Values estimated by a neural network for materials that may not exist

ML-DFT (r2SCAN) predicts that Pd4AuAg3 (space group P4/mmm) has a reflectance at 650 nm of 60 %.

ML-DFT (r2SCAN) predicts that Y8Hf5P3N13 (space group P2/m) has a reflectance at 650 nm of 24 %.

ML-DFT (r2SCAN) predicts that YSc2Cu (space group Immm) has a reflectance at 650 nm of 53 %.

ML-DFT (r2SCAN) predicts that Ge2V2Rh (space group I4/mmm) has a reflectance at 650 nm of 55 %.